Estimated by a model fitted to DFT

ML-predicted HSE06 gives the first-neighbour pair formed by a single La atom replacing Hf and N at an interstitial site in monoclinic HfO2 (remark: shallow levels aren't counted) a transition level above valence band (+2/+1) of 1.24 eV.